Surrogate-model predictions

When Fd-3m LaPt2(111) on Pnma YFeO3(110) is calculated with surrogate r2SCAN+rVV10 (remark: this method failed a lab check: work of separation), the work of separation is 2.73 J/m².
We ran surrogate r2SCAN+rVV10 on CoPt(001) [P4/mmm]/NbN(100) [Fm-3m] and found that its work of separation is 2.9 J/m².
When PtAl(100) [P213]/NiB(111) [Cmcm] is calculated with surrogate r2SCAN+rVV10, the work of separation is 2.63 J/m².
We ran surrogate r2SCAN+rVV10 on Pt3Si(10-1) [C2/m]/BiO2(100) [C2/c] (remark: this method failed a lab check: work of separation) and found that its work of separation is 1.56 J/m².
When PdCu3(110) [Pm-3m]/AuSn(10-11) [P63/mmc] is calculated with surrogate r2SCAN+rVV10, the work of separation is 2.56 J/m².
When Bi2OS2(001) [P4/nmm]/Ag2ZnSnS4(001) [I-42m] is calculated with surrogate r2SCAN+rVV10, the work of separation is 0.53 J/m².
When LaSe(100) [Fm-3m]/YCuS2(100) [Pnma] is calculated with surrogate r2SCAN+rVV10 (remark: this method failed a lab check: work of separation), the work of separation is 0.78 J/m².
When Ti2Se(100) [Pnnm]/NbP(103) [I41md] is calculated with surrogate r2SCAN+rVV10, the work of separation is 3.63 J/m².